- graphite–single-layer MoTe2 interface: ML-r2SCAN+rVV10 unrelaxed work of separation 0.33 J/m²
- Sn(100)–single-layer SnSe interface: ML-r2SCAN+rVV10 unrelaxed work of separation 0.55 J/m²
- TaN(110)–single-layer antimonene interface: ML-r2SCAN+rVV10 unrelaxed work of separation 2.48 J/m²
- monolayer ZrS3 on Hf(0001): ML-r2SCAN+rVV10 unrelaxed work of separation 6.25 J/m²
- AuAl2(111)–single-layer SnS interface: ML-r2SCAN+rVV10 unrelaxed work of separation 1.16 J/m²
- RuAl(110)–single-layer Bi2Te3 interface: ML-r2SCAN+rVV10 unrelaxed work of separation 2.33 J/m²
- TaN(110)–single-layer WSSe (S side down) interface: ML-r2SCAN+rVV10 unrelaxed work of separation 1.47 J/m²
- Pb(110)–single-layer ZrNCl interface: ML-r2SCAN+rVV10 unrelaxed work of separation 0.31 J/m²
- Sb(01-12)–single-layer SnS interface: ML-r2SCAN+rVV10 unrelaxed work of separation 0.43 J/m²
- Pb(110)–single-layer TiS3 interface: ML-r2SCAN+rVV10 unrelaxed work of separation 0.50 J/m²
- Pb(110)–single-layer SnSe2 interface: ML-r2SCAN+rVV10 unrelaxed work of separation 0.70 J/m²
- VSe2–single-layer ZrS2 interface: ML-r2SCAN+rVV10 unrelaxed work of separation 0.26 J/m²